Surrogate-model predictions

Crystal  Theory  Remark  W_sep [J m-2]
CsH(100)/CdZnTe2(001) [zincblende (100)] interface  ML-r²SCAN+rVV10  -  0.76
NbP(001)/LaNi2(110) interface  ML-r²SCAN+rVV10  -  3.33
I4/mmm TiH2(101) on P63/mmc Ta4AlC3(0001)  ML-r²SCAN+rVV10  -  4.19
Cs(110)/W5Si3(101) interface  ML-r²SCAN+rVV10  -  0.98
BaSrTi2O6(110) [perovskite (100)]/MgS(100) interface  ML-r²SCAN+rVV10  -  0.92
SrPd2(110)/GaAs(100) interface  ML-r²SCAN+rVV10  this method failed a lab check: work of separation  2.22
Rh(111)/TeO2(101) interface  ML-r²SCAN+rVV10  this method failed a lab check: work of separation  1.24
Ti5Al2C3(0001)/SrSb2O6(11-20) interface  ML-r²SCAN+rVV10  this method failed a lab check: work of separation  5.06
NiB(111)/ThTe(110) interface  ML-r²SCAN+rVV10  -  2.47
InBi(001)/MgPd(110) interface  ML-r²SCAN+rVV10  -  1.04
CuAl(001)/Sn(110) interface  ML-r²SCAN+rVV10  -  1.93
YB2(10-10)/Si2N2O(010) interface  ML-r²SCAN+rVV10  this method failed a lab check: work of separation  2.93
Cu(001)/diamond-type C(110) interface  ML-r²SCAN+rVV10  this method failed its lab check  3.29
Sn(110)/CaPdF6(11-20) interface  ML-r²SCAN+rVV10  this method failed a lab check: work of separation  2.32
TlInS2(10-12)/Na2S(111) interface  ML-r²SCAN+rVV10  -  0.35
HfTe2(0001)/NbRh3(111) interface  ML-r²SCAN+rVV10  -  1.52